Surrogate-model predictions

We ran estimated r2SCAN+rVV10 on Pt3Sn(111) on C(001) (diamond structure) (remark: this method failed its lab check) and found that its ideal work of separation (W$_{sep}$) is 3.09 J/m^2.
We ran estimated r2SCAN+rVV10 on dysprosium chloride (001) (Cmcm) deposited on lanthanum copper oxysulfide (102) (P4/nmm) and found that its separation work is 0.58 J/m^2.